Learned estimates of DFT results for possibly hypothetical materials.

HgSbO₂Cl (Cmcm, orthorhombic), Ge on the Sb site / ML-HSE (remark: further charges may be stable) / trap level E_t − E_v (0/-) 1.01 eV
(101̄) C₈H₂₀Cl₂N₂O₃Pt surface (P1̄, triclinic), from the bulk band edges / ML-r2SCAN+rVV10 / ionization potential (IP) 5.29 eV
Ta2NbN5 (Cmcm), neutral N vacancy, N-rich / ML-r²SCAN / E_f 2.28 eV
Cs₄GeSe₄ (P4̄3n, cubic) / ML-r²SCAN / high-frequency dielectric constant ε_∞ (r2SCAN) 3.66
Cu₂Sn₅S₂O₄ (Pm3̄m, cubic) / ML-r2SCAN, from the Fermi surface / average plasma frequency 2.07 eV
(112̄2) WRu₃ surface (P6₃/mmc, hexagonal) / ML-r²SCAN / surface energy γ 3.02 J m-2
Y₂RuZn₂ (C2/m, monoclinic) / ML-r²SCAN / resistivity ρ at 300 K 64 μΩ cm
ZrPt7Si2 (I4/mmm) / ML-r²SCAN / E_f -0.92 eV/atom
Cs2(NO3)(N3) (P21) / ML-r²SCAN / direction-averaged coefficient of linear thermal expansion (CLTE) at room temperature 33.2 ×10⁻⁶ K⁻¹
89.7SnO₂·7.2ZrO₂·3.1In₂O₃ glass / ML-r2SCAN+rVV10 (remark: a learned potential made the glass) / energy of formation from the elements -1.87 eV/atom
P63/mmc AlTi4N3(0001) on I-42d ZnGeP2(110) / ML-r2SCAN+rVV10 (remark: this method failed a lab check) / ideal work of separation (W_sep) 3.48 J m-2
(011) AgLu₂TaO₄(TeO₃)₂ surface (P1̄, triclinic) / ML-r²SCAN / ionization potential (IP) 5.85 eV